Calculated results with some random noise added

Compound & Space group & Case & Method & Remark & Result \\
\hline
sapphire (Al$_2$O$_3$) & - & calcium–calcium defect pair (CaAl–CaAl) & approximate HSE06 hybrid DFT & the host may rearrange around Ca_Al–Ca_Al(+2); the host may rearrange around Ca_Al–Ca_Al(+1) & (2+/+) charge transition level below the CBM 7.56 eV \\
4H-SiC & - & vacancy–phosphorus defect pair (VC–PC) & approximate HSE06 hybrid DFT & - & (2+/+) charge transition level below the CBM 2.09 eV \\
ferroelectric orthorhombic HfO$_2$ & - & indium substitutional on hafnium (InHf) & approximate HSE06 hybrid DFT & the host may rearrange around In_Hf(+1) & (+/0) charge transition level below the CBM 5.26 eV \\
monoclinic Ga$_2$O$_3$ & - & nitrogen–beryllium defect pair (NO–BeGa) & approximate HSE06 hybrid DFT & - & (−/2−) charge transition level below the CBM 1.09 eV \\
ZnTe & F-43m & P on Te's site next to a vacancy of Zn & approximate HSE06 hybrid DFT & the host may rearrange around P_Te–v_Zn(+1); P_Te–v_Zn can rearrange into a lower defect & (+/−) charge transition level below the CBM 1.95 eV \\